Estimates for ideal, clean interfaces

Mo(110)/fluorite-type SrF2(111)
functional: ML-estimated r2SCAN+rVV10
remark: this method failed a lab check: a work of adhesion's change between two substrates
ideal work of separation (W_sep): 0.6 J/m²